Q: What does ML-r2SCAN give for Ba8ZnIn2 [C2/m, no. 12]?
A: The K0 is 14.0 GPa.

Task: estimate the ML-r2SCAN+rVV10 result for CsLiGa2Te2Se2 [P2, no. 3].
Answer: K0 23.4 GPa